Estimated by a model fitted to DFT

- zircon-type HfSiO4, Re-for-Si substitution complexed with an interstitial vanadium atom: estimated HSE E_bind (Re_Si•• + vanadium_i••• ⇌ (Re_Si–vanadium_i)•••••, isolated defects minus complex) -1.75 eV
- crystalline InGaZnO4, with Ga and Zn ordered in rows, first-neighbour pair formed by Sr at a site normally held by Ga and Na on the Zn sublattice: estimated HSE06 neutral complex dissociation energy 0.61 eV
- wurtzite AlN, complex of Ga replacing an Al atom and Sn replacing an Al atom: ML-HSE06 E_B (neutral) 0.01 eV
- wurtzite GaN, Te occupying one N site immediately neighbouring W on the Ga sublattice: ML-HSE06 charge-neutral pair binding energy 0.8 eV
- sinoite (Si2N2O), Ag_Si substitutional defect next to the V_N defect: ML-estimated HSE06 binding energy of the pair in charge state 0 3.98 eV
- monoclinic HfO2, Ba-on-Hf substitution next to one Si atom in place of a host O atom: estimated HSE06 binding energy (positive if they attract) (Ba_Hf(-2) + Si_O(-1) → Ba_Hf–Si_O(-3)) 0.29 eV
- rutile SnO2, nearest-neighbour pair of the Ca-on-Sn substitution and In at a site normally held by Sn: estimated HSE06 neutral complex dissociation energy 0.95 eV
- silicon, N substituting for Si next to a single Cr interstitial: surrogate HSE06 fixed-charge binding energy for N_Si(-1) + Cr_i(+1) → N_Si–Cr_i(0) 1.89 eV
- α-Al2O3 in R-3c, 1NN complex of Cl occupying one O site with the Sn_Al substitutional defect: ML-estimated HSE06 binding energy (positive if they attract) (Cl_O(+1) + Sn_Al(-1) → Cl_O–Sn_Al(0)) 0.99 eV
- monoclinic ZrO2, extra, interstitial nitrogen atom beside magnesium replacing a zirconium atom: ML-predicted HSE06 pair binding energy at total charge +1 2.55 eV
- zinc-blende GaAs in F-43m, Ti atom occupying a Ga site next to Y replacing a Ga atom: surrogate HSE06 reaction energy gain for Ti_Ga(+1) + Y_Ga(0) → Ti_Ga–Y_Ga(+1) 0.1 eV
- 4H-SiC, Sn on Si's site next to Ti on Si's site: surrogate HSE06 binding energy (Fermi level at mid-gap) -0.01 eV
- diamond, nearest-neighbour configuration of the Sn_C substitutional defect and the N_i defect: estimated HSE06 binding energy (positive if they attract) (Sn_C(0) + N_i(0) → Sn_C–N_i(0)) 0.49 eV
- 2H-MoS2, nearest-neighbor pair of interstitial F and C on the S site: surrogate HSE06 binding energy (positive if they attract) (C_S(-1) + F_i(-1) → C_S–F_i(-2)) -0.03 eV
- cubic BAs, first-neighbour pair formed by one Hf atom in place of a host B atom and the Be-on-B substitution: estimated HSE06 fixed-charge binding energy (q = 0) 0.51 eV
- bixbyite In2O3, Al_In substitutional defect directly beside Ca at a site normally held by In: ML-HSE06 binding energy (positive if they attract) (Al_In(+1) + Ca_In(+1) → Al_In–Ca_In(+2)) 0.31 eV